Compound	Symmetry	System	Theory	Remark	Result
amorphous B55Fe22Al19Hf4 oxide	-	-	ML-r2SCAN+rVV10	a learned potential made the glass	elastic modulus 65 GPa
film of LuPO4(100) on CdTe(111)B	-	-	ML-r2SCAN+rVV10	this method failed a lab check	ideal work of separation (W_sep) 0.5 J m-2
monoclinic Ca2 Ga1 Ge1 P1	P21/m	-	ML-HSE06 hybrid DFT	-	estimated energy gap 0.2 eV
triclinic Ba3 Ga3 O14 Sb1 Si2	P-1	-	ML-r2SCANh	without LO-TO splitting	highest phonon wavenumber at q = 0 (without LO–TO splitting) 1006 cm⁻¹
tellurium tungsten oxide glass (W/(Te+W) = 0.28)	-	-	ML-r2SCAN+rVV10	a learned potential made the glass	energy of formation -1.5 eV atom⁻¹
trigonal Ge1 O6 Re2	P-31m	-	ML-r2SCANh	-	E_f -1.6 eV atom⁻¹
orthorhombic O1 P1 Y2	Pmmn	-	ML-r2SCAN meta-GGA	-	E_f -2.5 eV atom⁻¹
glassy Co-Pb-Si (15 at.% Pb and 5 at.% Si, balance Co)	-	-	ML-r2SCAN meta-GGA	a learned potential made the glass	dens. 9.4 g cm⁻³
HfSiO4 covered by LuTa	-	-	ML-r2SCAN meta-GGA	a learned potential made the glass	unrelaxed work of separation 2.8 J m-2
orthorhombic Ag1 O7 Ru2 Sb1 (100) surface	Cmcm	from the bulk band edges	ML-HSE06 hybrid DFT	-	ionization potential 6.3 eV
tetragonal Ba1 O4 Si1 Sr1	I41/amd	-	ML-r2SCAN meta-GGA	-	static ε_r 14
I4/mmm VNi3(001) on Fm-3m RbCl(100)	-	-	ML-r2SCAN+rVV10 with HSE06 band edges	this method failed a lab check	E_c − E_F at the interface 1.1 eV
C2/m AlNbO4(20-1) on P21/m V2O5(001)	-	-	ML-r2SCAN+rVV10 with HSE06 band edges	-	valence-band edge of AlNbO4 above that of V2O5 1.8 eV
interface of Sr0.5Ca0.5SnO3 with Ba0.5Sr0.5Zr0.25Ti0.75O3, (001) orientation, at the in-plane lattice constant of SrTiO3	-	-	an ML model of a dielectric-dependent hybrid+SOC	this method failed a lab check	valence-band edge of Sr0.5Ca0.5SnO3 above that of Ba0.5Sr0.5Zr0.25Ti0.75O3 -0.8 eV
FeNb5O14	P-1	Nb on Fe's site, in the growth that favours it most	ML-r2SCAN with HSE06 band edges	further charges may be stable	defect formation energy with E_F halfway between the VBM and CBM -1.3 eV
tetragonal As2 Cu4 Sc1	P42/mnm	-	ML-r2SCAN meta-GGA	-	intraband plasma frequency 3.7 eV
tetragonal As2 Se4 Si1	P42/m	-	ML-r2SCAN+rVV10	-	estimated energy gap 1.7 eV
AuZn on N-terminated diamond(001)	-	-	ML-r2SCAN meta-GGA	-	specific interfacial energy 3.5 J m-2
oxygen glass (mass density 3.149 g cm⁻³)	-	-	ML-r2SCAN+rVV10	a learned potential made the glass	energy of formation -0.4 eV atom⁻¹
orthorhombic Ba8 Nb1 Sb8 Sn7	Pmc21	-	ML-r2SCAN meta-GGA	-	estimated energy gap 0.0 eV
triclinic Cr1 F11 In3 Mg1 V1 (-111) surface	P-1	from the bulk band edges	ML-HSE06 hybrid DFT	-	ionization potential 5.1 eV
trigonal Pt3 Zn7 (0001) surface	P-3	-	ML-r2SCAN+rVV10	-	work function 4.5 eV
orthorhombic Ba1 Cl1 O4 Re1	Pmn21	point defect H_i	ML-r2SCAN+rVV10 with HSE06 band edges	further charges may be stable	charge-state transition level (0/1+) referenced to the VBM 3.2 eV
VCr4As3Se	C2/m	(201) surface	ML-RPBE	-	nitrogen adsorption energy calculated with the RPBE functional 0.2 eV